Estimates, from a fitted model

Columns: ML-estimated average volume per atom [Å³ per atom]; ML-estimated total thermal conductivity [W/mK]; ML-estimated bulk modulus [gigapascals]; ML-estimated Debye temperature [K]; ML-estimated modulus of rigidity [gigapascals]
C₄FeN₄Na 16.52, 3.5, 26.1, 287, 12.1
SbH₆CO₃F₄ 10.75, 0.9, 14.0, 235, 7.0
Sr2Ca2Bi2Se7 28.4, 0.73, 42.5, 212, 23.4
CdCu₂Zr₂ 17.83, 21, 110, 298, 45.6
K₀.₂₅Rb₀.₇₅S₂ 29.2, 0.75, 14.4, 181, 7.5
RbNdTa2O7 14.86, 1.5, 91, 359, 61
Ba₂As₀.₇₈Sb₁.₂₂S₅ 27.7, 0.69, 30.9, 214, 16.9
K₀.₉Ag₀.₁AlSe₂ 27.9, 0.8, 21.2, 185, 10.5